Formula; Symmetry; Case; Theory; Energy to exchange two nearby atoms [eV]
SrGeSO6; P312; Ge–S antisite pair, charge: 0; ML-r2SCAN meta-GGA; 0.49
Y3RuAl3Sn2; P-62m; Al–Sn antisite pair, charge: 0; ML-r2SCAN meta-GGA; 0.76
Ba4Li4As2Te9; Pbam; Li–Te antisite pair, charge: 0; ML-r2SCAN+rVV10; 1.95
TaGa15; Cmmm; Ga–Ta antisite pair, charge: 0; ML-r2SCAN meta-GGA; 1.30